CaMg5Co2 (Immm) by ML-DFT-r2SCAN => C66 37.1 GPa
YVAu2N2O2 (C2/c) by ML-DFT-r2SCAN => C66 24.5 GPa